Machine-learning estimates, not calculations

estimated HSE06 predicts that S on Si's site next to interstitial Fe in diamond cubic Si has a charge-neutral pair binding energy of 0.96 eV.

ML-HSE06 hybrid DFT predicts that the complex formed by a Nb-on-Zr substitution and a vanadium interstitial defect in monoclinic ZrO$_{2}$ has a complex binding energy ($\mathrm{Nb_{Zr}}$ (q = +1) + $\mathrm{vanadium_{i}}$ (q = +1) -> ($\mathrm{Nb_{Zr}}$–$\mathrm{vanadium_{i}}$) (q = +2), positive = bound) of 0.08 eV.

ML-predicted HSE06 predicts that one As atom in place of a host O atom directly beside Lu at a site normally held by Hf in monoclinic HfO2 has a binding energy in the neutral charge state of 2.41 eV.

ML-HSE06 gives a complex of calcium substituting for silicon and hafnium replacing a silicon atom in α-quartz SiO2 a binding energy (attraction positive) for Ca_Si(+1) + Hf_Si(0) → Ca_Si–Hf_Si(+1) of 0.71 eV.